P63mc InN(10-10) on P-4m2 AlInAs2(100) [zincblende (110)], fit 2 / ML-r²SCAN+rVV10 with HSE06 band edges / valence-band edge of InN above that of AlInAs2: -0.77 eV